Estimated by a model fitted to DFT

{"formula": "P4/nmm BaHBr(001) on Pnma GaO2H(100)", "xc": "ML-predicted r²SCAN+rVV10", "W_sep [J/m²]": 0.6}
{"formula": "Fm-3m Al(110) on P-4m2 AlInAs2(100) [zincblende (110)]", "xc": "ML-predicted r²SCAN+rVV10", "remark": "this method failed a lab check: work of separation", "W_sep [J/m²]": 1.1}
{"formula": "monoclinic BiSe2(100)/tetragonal LaCuOSe(102)", "xc": "ML-predicted r²SCAN+rVV10", "W_sep [J/m²]": 0.7}
{"formula": "rhombohedral Ni3C(10-14)/cubic TiTc(100)", "xc": "ML-predicted r²SCAN+rVV10", "W_sep [J/m²]": 4.6}
{"formula": "Bi(0001) in contact with MoC(10−10)", "xc": "ML-predicted r²SCAN+rVV10", "remark": "this method has passed no lab check, and failed one on pairs that react", "W_sep [J/m²]": 0.9}
{"formula": "orthorhombic SiS2(100)/rhombohedral InBO3(10-11)", "xc": "ML-predicted r²SCAN+rVV10", "W_sep [J/m²]": 0.3}
{"formula": "tetragonal CsAuCl3(112)/rhombohedral BaTiF6(10-10)", "xc": "ML-predicted r²SCAN+rVV10", "W_sep [J/m²]": 0.2}
{"formula": "tetragonal RuO2(110)/trigonal Ni2In3(01-11)", "xc": "ML-predicted r²SCAN+rVV10", "W_sep [J/m²]": 1.9}
{"formula": "tetragonal BaO2(001)/tetragonal Cu2ZnGeTe4(001)", "xc": "ML-predicted r²SCAN+rVV10", "W_sep [J/m²]": 0.7}
{"formula": "tetragonal HfO2(100)/cubic PtAs2(110)", "xc": "ML-predicted r²SCAN+rVV10", "W_sep [J/m²]": 1}
{"formula": "hexagonal Zr5Al3C(10-10)/cubic Ti3AlN(110)", "xc": "ML-predicted r²SCAN+rVV10", "W_sep [J/m²]": 3.6}
{"formula": "orthorhombic TiGe2(010)/cubic C(100)", "xc": "ML-predicted r²SCAN+rVV10", "remark": "this method failed a lab check: work of separation", "W_sep [J/m²]": 2.8}